Learned estimates of DFT results for known or invented materials

With ML-r2SCAN + spin-orbit coupling, we obtain for BaSiO2S (P-1) a valence spin splitting of 0.00 meV.
With ML-r2SCAN + spin-orbit coupling, we obtain for La2PbSnS5 (Cmc2_1) a valence spin splitting of 0.99 meV.
With ML-r2SCAN + spin-orbit coupling, we obtain for H12OsC10N3O (P-1) a valence spin splitting of 0.00 meV.
Calculations on Cd4HgO5 (R3m) with ML-r2SCAN + spin-orbit coupling yield a valence spin splitting of 2.17 meV.
Calculations on C10H7N3O5Ca (Cc) with ML-r2SCAN + spin-orbit coupling yield a valence spin splitting of 0.02 meV.
Calculations on Ag2ZnO4 (I4_1/a) with ML-r2SCAN + spin-orbit coupling yield a valence spin splitting of 0.00 meV.
Calculations on Mg(AsF6)2 (P-4m2) with ML-r2SCAN + spin-orbit coupling yield a valence spin splitting of 0.00 meV.
With ML-r2SCAN + spin-orbit coupling, we obtain for NaTlPtSe4 (Imma) a valence spin splitting of 0.00 meV.
Calculations on Li4CaCu3F12 (Im-3) with ML-r2SCAN + spin-orbit coupling yield a valence spin splitting of 0.00 meV.
Calculations on Zn7Ge2NbN9 (P2_1/m) with ML-r2SCAN + spin-orbit coupling yield a valence spin splitting of 0.00 meV.
With ML-r2SCAN + spin-orbit coupling, we obtain for GaBr2F (Pnna) a valence spin splitting of 0.00 meV.
Calculations on BaSrBe4N4 (P4/mmm) with ML-r2SCAN + spin-orbit coupling yield a valence spin splitting of 0.00 meV.
With ML-r2SCAN + spin-orbit coupling, we obtain for K3YAlClO8 (P1) a valence spin splitting of 0.08 meV.
Calculations on Ca3La4O9 (P2_1/c) with ML-r2SCAN + spin-orbit coupling yield a valence spin splitting of 0.00 meV.
Calculations on Ba2Ti3PbO9 (Amm2) with ML-r2SCAN + spin-orbit coupling yield a valence spin splitting of 4.46 meV.
With ML-r2SCAN + spin-orbit coupling, we obtain for Cs2ThI5Cl (I4mm) a valence spin splitting of 0.09 meV.